Estimated by a model fitted to DFT

Within surrogate r2SCAN+rVV10, cubic V3Sb(110) with a cubic scandium trialuminide (100) overlayer is found to have a work of separation W_sep of 4.37 J/m^2.
Within surrogate r2SCAN+rVV10, P63/mmc BN(0001) on P4/nmm BaHfN2(001) is found to have a work of separation W_sep of 0.47 J/m^2.
orthorhombic SrCaSi(100) with a bcc tantalum(110) overlayer was studied in surrogate r2SCAN+rVV10 (remark: this method failed a lab check: work of separation), where its work of separation W_sep equals 1.41 J/m^2.
orthorhombic bismuth trifluoride (010) with a monoclinic hafnium oxide (11-1) overlayer was studied in surrogate r2SCAN+rVV10, where its work of separation W_sep equals 1.38 J/m^2.
Fm-3m Ac(110) on Pmn21 TaIrTe4(001) was studied in surrogate r2SCAN+rVV10, where its work of separation W_sep equals 1.23 J/m^2.
Within surrogate r2SCAN+rVV10, P6/mmm ThNi2(0001) on Pa-3 MgTe2(100) (remark: this method failed a lab check: work of separation) is found to have a work of separation W_sep of 2.14 J/m^2.
Within surrogate r2SCAN+rVV10, hexagonal Ti2AlC(0001) with a delafossite PtCoO2(01-12) overlayer is found to have a work of separation W_sep of 5.12 J/m^2.
Within surrogate r2SCAN+rVV10, tetragonal Ba2HfS4(001) with a cubic sodium fluoride (100) overlayer is found to have a work of separation W_sep of 0.41 J/m^2.
tetragonal niobium phosphide (101) with an orthorhombic chromium monoboride (111) overlayer was studied in surrogate r2SCAN+rVV10, where its work of separation W_sep equals 3.63 J/m^2.
Within surrogate r2SCAN+rVV10, cubic beryllium selenide (110) with a hexagonal niobium nitride (10-10) overlayer (remark: this method failed a lab check: work of separation) is found to have a work of separation W_sep of 0.37 J/m^2.
Fm-3m K2PdCl6(110) on Cmcm La3TaO7(001) was studied in surrogate r2SCAN+rVV10, where its work of separation W_sep equals 0.86 J/m^2.
Fm-3m Au(110) on Fd-3m Mg2GeO4(111) was studied in surrogate r2SCAN+rVV10 (remark: this method failed a lab check: work of separation), where its work of separation W_sep equals 1.49 J/m^2.
L12 NbRh3(110) with a L12 NbIr3(111) overlayer was studied in surrogate r2SCAN+rVV10, where its work of separation W_sep equals 4.56 J/m^2.
Within surrogate r2SCAN+rVV10, cubic copper(I) iodide (110) with a trigonal CaMg2Bi2(0001) overlayer is found to have a work of separation W_sep of 0.48 J/m^2.
P63/mmc V2AlC(0001) on Pm-3m Ti3AlN(110) was studied in surrogate r2SCAN+rVV10, where its work of separation W_sep equals 4.31 J/m^2.
Within surrogate r2SCAN+rVV10, the hafnium disilicide (101)/palladium(111) interface (remark: this method has passed no lab check, and failed one on pairs that react) is found to have a work of separation W_sep of 4.18 J/m^2.
AgMg(110) on ZrO2(001) (tetragonal zirconia structure) was studied in surrogate r2SCAN+rVV10 (remark: this method failed a lab check: a work of adhesion's change between two substrates), where its work of separation W_sep equals 1.05 J/m^2.
CuPd(110) on Ga2O3(0001) (corundum structure) was studied in surrogate r2SCAN+rVV10 (remark: this method failed a lab check: a work of adhesion's change between two substrates), where its work of separation W_sep equals 1.52 J/m^2.
Within surrogate r2SCAN+rVV10, cubic lead selenide (110) with a monoclinic arsenic triselenide (010) overlayer is found to have a work of separation W_sep of 0.39 J/m^2.
Within surrogate r2SCAN+rVV10, cubic iridium(111) with a C15 ScNi2(111) overlayer is found to have a work of separation W_sep of 5.18 J/m^2.
antiperovskite Na3OCl(100) with a defect chalcopyrite zinc indium telluride (100) overlayer was studied in surrogate r2SCAN+rVV10, where its work of separation W_sep equals 0.38 J/m^2.
cubic SrMg(111) with a C15 MgCu2(100) overlayer was studied in surrogate r2SCAN+rVV10, where its work of separation W_sep equals 2.02 J/m^2.
Within surrogate r2SCAN+rVV10, the WC-terminated ditungsten carbide (110)/iridium(001) interface (remark: this method has passed no lab check, and failed one on pairs that react) is found to have a work of separation W_sep of 5.52 J/m^2.
Within surrogate r2SCAN+rVV10, P-3m1 TiTe2(0001) on Fd-3m LaRu2(111) is found to have a work of separation W_sep of 1.5 J/m^2.
cubic rubidium hexachloroplumbate (111) with a cubic zirconia(111) overlayer was studied in surrogate r2SCAN+rVV10, where its work of separation W_sep equals 0.37 J/m^2.
Within surrogate r2SCAN+rVV10, Fd-3m LiGa(111) on Pca21 ZrO2(100) (remark: this method failed a lab check: work of separation) is found to have a work of separation W_sep of 1.12 J/m^2.
fluorite calcium fluoride (110) with an orthorhombic cobalt digermanide (110) overlayer was studied in surrogate r2SCAN+rVV10 (remark: this method failed a lab check: work of separation), where its work of separation W_sep equals 0.52 J/m^2.
Within surrogate r2SCAN+rVV10, CsCl-type thorium monotelluride (110) with a cubic scandium antimonide (100) overlayer is found to have a work of separation W_sep of 1.14 J/m^2.
Pm-3m PrB6(111) on P63/mmc MoSe2(0001) was studied in surrogate r2SCAN+rVV10 (remark: this method failed a lab check: work of separation), where its work of separation W_sep equals 0.44 J/m^2.
Within surrogate r2SCAN+rVV10, monoclinic niobium diantimonide (10-1) with an orthorhombic titanium monosilicide (001) overlayer is found to have a work of separation W_sep of 1.59 J/m^2.
hexagonal titanium(10-11) with an orthorhombic Ag3Sn(100) overlayer was studied in surrogate r2SCAN+rVV10, where its work of separation W_sep equals 3.22 J/m^2.
Within surrogate r2SCAN+rVV10, Fm-3m Pb(111) on Fm-3m Ni(100) is found to have a work of separation W_sep of 2.78 J/m^2.